None of the values below was calculated or measured; each is a machine-learned estimate of what the named method would yield. Some random noise has been added.

For reference, the ML-HSE06 binding energy (drop in energy from two distant neutral defects to one neutral pair) for a vacancy on the O sublattice directly beside Ag at an interstitial site in wurtzite BeO is about 5.5 eV.
Within the ML-HSE06 approximation, the pair stabilization energy (energy saved by combining two neutral defects into a neutral complex) for Ni substituting for Y and a vacancy on the O sublattice in adjacent positions in the Y2O3 lattice takes the value 2.45 eV.
The short answer is that the ML-r2SCAN relaxed interfacial work of separation for Mo(110) on tetragonal zirconia-type ZrO2(001) with 7.7 atoms/nm² of S where the two meet (remark: not checked against measurements) is 0.1 J/m².
Evaluating the interfacial work of separation for Cr(110) bonded to Pb-ended tetragonal perovskite-type PbTiO3(100) with S at a coverage of 3/4 ML in between (remark: not checked against measurements) with ML-r2SCAN gives about 0.0 J/m2.
With exchange and correlation described by ML-HSE06, the binding energy (neutral pair relative to its separate neutral parts, positive if bound) for H at an interstitial site and the Ta interstitial in adjacent positions in the SiGe lattice is 1.29 eV.
For Sn on the B sublattice as a nearest neighbour of the Sc_i defect in BAs, the complex binding energy (sum of the two neutral formation energies minus that of the neutral pair) at the ML-HSE06 level of theory is 0.4 eV.
Using ML-HSE06, we find that the neutral complex binding energy for Ru at an interstitial site with the Na interstitial as its nearest neighbour in TiO2 (P42/mnm) is 0.5 eV.
The table lists the ML-r2SCAN segregation energy per atom (most stable interface position minus a position inside the semiconductor) for the YAs (rock salt)/Si(001) interface with a single Pt interstitial (remark: an idealized interface) as -2.4 eV.
Modelling the V3Ge/Ge(110) interface with Ga on a host lattice site (remark: an idealized interface) with ML-r2SCAN, one finds that the best-site segregation energy is about -0.5 eV.
Modelling the complex formed when the B_i defect joins the vacancy-centred AsV cluster in silicon (remark: all defects neutral) with ML-HSE06, one finds that the binding energy of the added interstitial is about 6.9 eV.
In the case of the complex formed when an extra B atom between lattice sites joins the B2V complex in Ge (Fd-3m), the interstitial binding energy (relative to the existing neutral cluster and a distant neutral interstitial, positive if bound) from ML-HSE06 is 4.9 eV.
When the V(110)/fluorite-type PbF2(111) interface after the addition of B at a dose of 4.4e14 cm^-2 (remark: not checked against measurements) is treated with ML-r2SCAN, the film-substrate work of separation (including relaxation, with the impurity remaining on the surface where it is more stable) is 1.43 J/m2.
